# Estimates from a network trained on simulations for possibly hypothetical materials

According to ML-r2SCAN, a film of crystalline Mg3Nb on a-Al2O3 (remark: a learned potential made the glass; this method failed a lab check) has an effective work function of 3.4 eV.

According to ML-r²SCAN+rVV10, YAl2In2Ga3Br14 (C2/c) has a predicted band gap of 3.2 eV.

At the ML-HSE06 level, C15H9Br2NO3 (P-1) shows a predicted band gap of 3.1 eV.

At the ML-r2SCAN level, Mg3SeS2 (Cc) shows a static permittivity of 6.4.

According to ML-r²SCAN+rVV10, the In(101)–1L WSSe (Se side down) interface has a unrelaxed work of separation of 0.4 J/m².

According to ML-r²SCAN with HSE06 band edges, magnesium at the cadmium position in monteponite (cadmium oxide) (in the growth limit that most favours this defect) (remark: further charges may be stable) has a formation energy with Fermi level in mid gap of 0.3 eV.

According to ML-r²SCAN+rVV10, Rb2MnAlS4 (Fddd) has an energy of formation of -1.3 eV per atom.

According to ML-r2SCAN, the (1 0 5) surface of V5MoAl2 (I4/mmm) has a work function of 4.5 eV.

According to an ML model of a dielectric-dependent hybrid+SOC, Ba0.5Pb0.5TiO3/Sr0.5Ca0.5HfO3 on LaAl0.75Ga0.25O3(001) (remark: this method failed a lab check) has a hole barrier from the first layer into the second of 1.5 eV.

At the ML-r2SCAN level, amorphous Ti40Pd60 (remark: a learned potential made the glass) shows a density of 8.3 g/cm³.

At the ML-HSE06+SOC level, Al0.625Ga0.375As0.6875P0.3125/GaAs0.9375P0.0625 on GaAs(110) (remark: this method failed a lab check) shows a hole barrier from the first layer into the second of -0.4 eV.

According to ML-r²SCAN+rVV10, a-Ta48Se30S22 (at.%) (remark: a learned potential made the glass) has a Young's modulus of 85 GPa.

According to an ML model of a dielectric-dependent hybrid+SOC, Sr0.5Pb0.5Zr0.75Ti0.25O3/SrHfO3 on SrZr0.75Ge0.25O3(001) (remark: this method failed a lab check) has a hole barrier from the first layer into the second of 1.3 eV.

According to ML-r²SCAN+rVV10, Ni3P4 (Pc) has a predicted band gap of 0.0 eV.

At the ML-r2SCAN level, ThIn2Po2P2O14 (C222_1) shows a mean electron mass of 1.8 electron masses.

According to ML-r²SCAN+rVV10, the Au(111)–1L GaSe interface has a unrelaxed work of separation of 0.5 J/m².

According to ML-r2SCAN, Ca5ZrTi5Si7 (Imm2) has a bulk modulus of 73 GPa.

According to ML-r²SCAN+rVV10, KInMnCl6 (P-31c) has a mean electron mass of 1.1 electron masses.

According to ML-r²SCAN+rVV10, CaMoO4(001) covered by Al(001) (remark: this method failed a lab check) has a work of separation of 0.8 J/m².

At the ML-r²SCAN+rVV10 level, Y2RuO7 (Pnc2) (absolute temperature 300 K) shows an isotopically pure lattice thermal conductivity of 2.8 W/(m K).

At the ML-PBEsol level, Ti4Ta3 (P21/m) shows an energy of formation of 0.1 eV per atom.

At the ML-r2SCAN level, Hf3TiRu4 (Im-3m) shows a bulk modulus of 216 GPa.

At the ML-r2SCAN level, amorphous Sb65La35 oxide (remark: a learned potential made the glass) shows a formation energy of -2.4 eV/atom.

At the ML model of the study of a defect (r²SCAN+rVV10, against HSE06's band edges) level, interstitial hydrogen in CaY2Te4 (P2/m) (remark: further charges may be stable) shows a defect's formation energy in mid-gap, under the growth that favours it of 1.6 eV.

According to ML-r2SCAN, the (1 0 0) surface of Lu2CdS4 (I-42d) has a surface energy of 0.7 J/m².

At the ML-r2SCAN level, RuAsS (P2/m) (remark: without LO-TO splitting) shows a top optical phonon of 422 cm⁻¹.

According to ML-DD-RSH-CAM, chlorine at the oxygen position in Ba4Ta2TeO12 (R3m) (remark: further charges may be stable) has a transition level above valence band (+1/0) of 4.5 eV.

According to ML-r2SCAN, V4C3S2 (P-3m1) has a bulk modulus of 78 GPa.

At the ML-r2SCAN level, the (11-23) surface of Y2WOs3 (R-3m) shows a surface energy of 2.3 J/m².

According to ML-r2SCAN, RhSi on AlGaN2(000-1) has an interface energy of 1.7 J/m².

According to ML-r²SCAN with HSE06 band edges, nitrogen at the oxygen position in GdSbSiO6 (P312) (in the growth limit that most favours this defect) (remark: further charges may be stable) has a formation energy with Fermi level in mid gap of 3.4 eV.

According to ML-r2SCAN, VCuAs (Pnma) (remark: without LO-TO splitting) has a top optical phonon of 281 cm⁻¹.